These calculated values have been blurred a little, so none is exact

[approximate HSE06] aluminum nitride, nearest-neighbor V_N–Ge_Al pair: charge-state transition level (0/-2) referenced to the VBM = 4.64 eV
[approximate HSE06] silicon, nearest-neighbor Zn_Si–Te_Si pair: binding energy of the complex (positive if bound) for (Te_Si-Zn_Si)^{•} from Te_Si^{••} + Zn_Si′ = 1.73 eV
[approximate HSE06] beta-gallium(III) oxide (C2/m), nearest-neighbor H_i–V_Ga pair (remark: v_Ga–H_i(+2) can rearrange into a lower defect; the host may rearrange around v_Ga–H_i(+2); the host may rearrange around v_Ga–H_i(+1); v_Ga–H_i can rearrange into a lower defect): charge-state transition level (+2/+1) referenced to the VBM = 1.06 eV
[approximate HSE06] 4H-silicon carbide (P63mc), nearest-neighbor P_C–O_C pair: binding energy of the complex (positive if bound) for EF at midgap = -0.28 eV
[approximate r²SCAN] C54 titanium disilicide (Fddd), V_Ti-mediated Nb_Ti diffusion: migration energy (Em) for three-dimensional transport = 5.4 eV
[approximate HSE06] ordered Hf0.5Zr0.5O2 (Pc), nearest-neighbor Ti_Hf–Ga_Hf pair, ordered alloy phase (remark: some electrons of Ga_Hf–Ti_Hf(-4) may be the host's own; the host may rearrange around Ga_Hf–Ti_Hf(-4)): binding energy of the complex (positive if bound) for (Ga_Hf-Ti_Hf)′′′′ from Ga_Hf′′ + Ti_Hf′′ = -0.71 eV
[approximate HSE06] monoclinic hafnia, nearest-neighbor V_O–F_O pair: binding energy of the complex (positive if bound) for (F_O-V_O)′ from F_O^{×} + V_O′ = 0.29 eV
[approximate HSE06] sapphire (aluminum oxide), nearest-neighbor Mg_Al–C_O pair (remark: C_O–Mg_Al(-3) has rearranged away from the named sites): binding energy of the complex (positive if bound) for EF at the CBM = -0.7 eV
[approximate HSE06] gallium(III) phosphide, nearest-neighbor Mg_Ga–Mg_Ga pair: binding energy of the complex (positive if bound) for EF at midgap = -0.41 eV
[approximate HSE06] cubic indium(III) oxide, nearest-neighbor Ti_In–Sn_In pair: binding energy of the complex (positive if bound) for EF at midgap = -0.09 eV
[approximate HSE06] CuAu-I ordered In0.5Ga0.5As (P-4m2), nearest-neighbor V_Ga–Be_Ga pair, ordered alloy phase (remark: Be_Ga–v_Ga(0) can rearrange into a lower defect; the host may rearrange around Be_Ga–v_Ga(0); Be_Ga–v_Ga can rearrange into a lower defect; v_Ga can rearrange into a lower defect): binding energy of the complex (positive if bound) for (Be_Ga-V_Ga)^{×} from Be_Ga′ + V_Ga′ + 2 h⁺ = 0.21 eV
[approximate r²SCAN] tetragonal STO (I4/mcm), vanadium interstitial migration, q=+5: migration energy (Em) for three-dimensional transport = 2.19 eV